{"compound": "PbO2", "space_group": "I4/mcm", "system": "(213) surface", "method": "ML-r2SCAN meta-GGA", "E_surf [J m-2]": 0.7}
{"compound": "In0.9375Ga0.0625As0.9375Sb0.0625/In0.3125Al0.3125Ga0.375Sb on GaSb(001)", "method": "ML-HSE06 + SOC", "remark": "this method failed a lab check", "VBO (In₀.₉₃₇₅Ga₀.₀₆₂₅As₀.₉₃₇₅Sb₀.₀₆₂₅ relative to In₀.₃₁₂₅Al₀.₃₁₂₅Ga₀.₃₇₅Sb) [eV]": -0.5}